Surrogate-model predictions (not calculations).

With ML-DFT-r2SCAN, we obtain for Sr₂BiScO₆ in P2₁/c (remark: without LO-TO splitting) a highest optical phonon frequency at Γ of 690 cm⁻¹.
With ML-DFT-r2SCAN, we obtain for Ca₄CuP₃ in P6₃/mmc (remark: without LO-TO splitting) a highest optical phonon frequency at Γ of 326 cm⁻¹.